A fitted model's guesses for materials that may not exist (not simulated directly)

ML-r2SCAN+rVV10 run on NiY2Si3(20-21) surface (space group P6/mmm) finished: work function = 3.9 eV
ML-r2SCAN meta-GGA run on Pt2As(110) surface (space group I4/mmm) finished: work function = 5.0 eV
ML-r2SCAN meta-GGA run on Ga3Cd4Sb3S4(10-11) surface (space group R3m) finished: E_ads(H) from r2SCAN = 0.4 eV
an ML model of the study of a defect (r2SCAN, against HSE06's band edges, with one trapped carrier's self-interaction removed) run on CaO (space group Fm-3m), interstitial Li (Li_i) (remark: further charges may be stable) finished: E_form (mid-gap Fermi level, growth conditions favoring the defect) = 0.6 eV